# Predictions of a model fitted to DFT for known or invented materials

## amorphous Hf62Ba38 oxide
ML-r2SCAN+rVV10 results
remark: a learned potential made the glass
Young's modulus E: 79 GPa

## Zn2AsBr in I-42d
ML-HSE06 results
estimated energy band gap: 2.19 eV

## rhombohedral YRhH6 in R-3m
ML-HSE06 with spin-orbit coupling where it matters, averaged at 300 K, over all directions results
avg. m_h* at the HSE06 level: 0.322 m_0

## silicon in cobalt at 650 K
ML-r2SCAN results
GB segregation free energy: -0.28 eV

## triclinic GaSi6H6N2O4F5 in P1
ML-r2SCAN+rVV10 results
estimated energy band gap: 4.64 eV

## InGaO3(0001)/ZrS2(0001)
ML-r2SCAN+rVV10 with HSE06 band edges results
valence-band edge of InGaO3 above that of ZrS2: -1.32 eV

## trigonal HfSn2O6 in P-31m, (10-11) slab
ML-r2SCAN results
specific surface energy: 1.42 J/m^2

## Rh in hcp Co at 700 K
ML-r2SCAN results
GB segregation free energy: -0.18 eV